Machine-learning estimates, not calculations

face-centered cubic Ag(100) deposited on rhombohedral CaCO3(10-14) / estimated r2SCAN+rVV10 (remark: this method failed a lab check: work of separation) / work of separation per unit area: 0.52 J/m²
Fm-3m Ir2P(110) on P42/mnm MnF2(100) / estimated r2SCAN+rVV10 (remark: this method failed a lab check: work of separation) / work of separation per unit area: 0.61 J/m²
Ru(0001) on WO2(111) (tugarinovite structure) / estimated r2SCAN+rVV10 (remark: this method has passed no lab check, and failed one on pairs that react) / interface separation energy: 2.82 J/m²
R-3c LaAlO3(01-12) on I-42m Cu2CdSnS4(001) / estimated r2SCAN+rVV10 / work of separation per unit area: 1.11 J/m²
C2/m Ni3Sn4(001) on Pnma FeB(001) / estimated r2SCAN+rVV10 / work of separation per unit area: 3.02 J/m²
cation-ordered rock-salt Li3NbO4(110) deposited on tetragonal ZnSnP2(110) / estimated r2SCAN+rVV10 / work of separation per unit area: 0.66 J/m²
P63/mmc Mg(0001) on R-3m PdCoO2(0001) / estimated r2SCAN+rVV10 / work of separation per unit area: 4.7 J/m²
cubic Si(111) deposited on hexagonal Sc2O2S(0001) / estimated r2SCAN+rVV10 / work of separation per unit area: 0.98 J/m²
L12 Ni3Si(111) deposited on TiSi2(010) (Fddd) / estimated r2SCAN+rVV10 / work of separation per unit area: 3.66 J/m²
body-centered cubic V(110) deposited on orthorhombic perovskite BaTiO3(100) / estimated r2SCAN+rVV10 (remark: this method failed a lab check: work of separation) / work of separation per unit area: 3.25 J/m²
Fm-3m RbCl(100) on Fm-3m PbTe(100) / estimated r2SCAN+rVV10 / work of separation per unit area: 0.36 J/m²
Fm-3m Al(110) on I-43d Y2C3(100) / estimated r2SCAN+rVV10 / work of separation per unit area: 1.87 J/m²
tetragonal NbAs(001) deposited on inverse perovskite Ti3InN(111) / estimated r2SCAN+rVV10 / work of separation per unit area: 3.81 J/m²
hexagonal BN(0001) deposited on orthorhombic Ca2SnO4(111) / estimated r2SCAN+rVV10 / work of separation per unit area: 0.54 J/m²
cubic PtP2(100) deposited on cubic CrN(100) / estimated r2SCAN+rVV10 / work of separation per unit area: 1.43 J/m²
cubic Ca(110) deposited on C11b TaNi2(110) / estimated r2SCAN+rVV10 / work of separation per unit area: 2.28 J/m²
P4/mbm V3B2(100) on Fdd2 Ba3P4(110) / estimated r2SCAN+rVV10 (remark: this method failed a lab check: work of separation) / work of separation per unit area: 2.9 J/m²
Fm-3m ZrB12(100) on C2/m NbSb2(20-1) / estimated r2SCAN+rVV10 / work of separation per unit area: 1.86 J/m²
CuAu-I-type MnPt(110) deposited on orthorhombic MoO3(100) / estimated r2SCAN+rVV10 (remark: this method failed a lab check: work of separation) / work of separation per unit area: 1.7 J/m²
tetragonal Zr5Te4(110) deposited on trigonal Ta2C(01-11) / estimated r2SCAN+rVV10 / work of separation per unit area: 1.84 J/m²
C2/m TaTe2(20-1) on P4/nmm CaHBr(001) / estimated r2SCAN+rVV10 (remark: this method failed a lab check: work of separation) / work of separation per unit area: 0.21 J/m²
P3221 SiO2(10-10) on P63mc AlN(0001)B / estimated r2SCAN+rVV10 / work of separation per unit area: 3.44 J/m²
hexagonal SrPd5(10-10) deposited on cubic LiZn(111) / estimated r2SCAN+rVV10 / work of separation per unit area: 3.02 J/m²
P4/mmm NbRu(101) on Im-3m W(111) / estimated r2SCAN+rVV10 / work of separation per unit area: 5.02 J/m²
tetragonal Ta2Si(101) deposited on rhombohedral NaRhO2(10-14) / estimated r2SCAN+rVV10 (remark: this method failed a lab check: work of separation) / work of separation per unit area: 3.02 J/m²
F-43m ZnTe(110) on Fddd Sc2Se3(001) / estimated r2SCAN+rVV10 / work of separation per unit area: 0.33 J/m²
P2/c ScNbO4(110) on R-3m Ca2PI(10-14) / estimated r2SCAN+rVV10 / work of separation per unit area: 0.8 J/m²
Ce(111)/rock salt-type BaO(001) interface / estimated r2SCAN+rVV10 (remark: this method failed a lab check: a work of adhesion's change between two substrates) / interface separation energy: 1.31 J/m²
D88 Ti5Si3(10-11) deposited on orthorhombic V6Si5(011) / estimated r2SCAN+rVV10 / work of separation per unit area: 4.07 J/m²
Pnma CoB(110) on Pm-3m ThRh3(100) / estimated r2SCAN+rVV10 / work of separation per unit area: 4.81 J/m²
fcc Cu(111) deposited on InSe(0001) (P63/mmc) / estimated r2SCAN+rVV10 (remark: this method failed a lab check: work of separation) / work of separation per unit area: 0.8 J/m²
cubic LuMg(110) deposited on half-Heusler TmNiSb(110) / estimated r2SCAN+rVV10 (remark: this method failed a lab check: work of separation) / work of separation per unit area: 2.38 J/m²